Properties predicted by machine learning for materials that may not exist (not simulated directly)

ML-r²SCAN with HSE06 band edges predicts that the dysprosium vacancy (V_Dy) in Dy2Tc2O7 (space group Fd-3m) (under the most favorable growth conditions for the defect) (remark: further charges may be stable) has a ΔHf (EF = E_VBM + Eg/2) of 1.8 eV.
ML-r²SCAN gives Ni alloyed with Ge (T = 400 K) a grain-boundary segregation free energy ΔG_seg of -0.4 eV.
ML-r²SCAN gives InGe2 (space group I4_1/amd) a shear modulus of elasticity of 19 GPa.
ML-r²SCAN+U predicts that BaMnNi2SnO10 (space group R3) (remark: without LO-TO splitting) has a highest-frequency Γ mode without LO–TO splitting of 707 cm^-1.
ML-r²SCAN gives a (01-2) slab of C18H11N3O2 (space group P1) an IP of 5.5 eV.
ML-r²SCAN+rVV10 gives MgBe3Te7Se3 (space group P-31m) an electron effective mass m* of 0.3 mₑ.
ML-r²SCAN+rVV10 gives Rb4SrU3S12 (space group Im-3m) a hole effective mass mh* of 0.8 mₑ.
ML-r²SCAN on a learned potential's paths gives calcium vacancy migration in quicklime (CaO) (space group P6_3mc) (ion charge: 2, path: the easiest) a migration barrier of 1.1 eV.
ML-r²SCAN gives amorphous SiO2 covered by MoV (remark: a learned potential made the glass) a work of separation W_sep without relaxation of 2.0 J m⁻².
ML-r²SCAN gives amorphous HfO2 covered by crystalline Ta3ScN4 (remark: a learned potential made the glass) a work of separation W_sep without relaxation of 1.6 J m⁻².
ML-HSE06 predicts that C8H6O2N2S4 (space group P-1) has a predicted bandgap energy of 2.2 eV.
ML-r²SCAN, quasi-harmonic to first order predicts that Mn3GaRu2Pt8 (space group P222_1) has an average linear CTE at 300 K (r2SCAN) of 10 ppm/°C.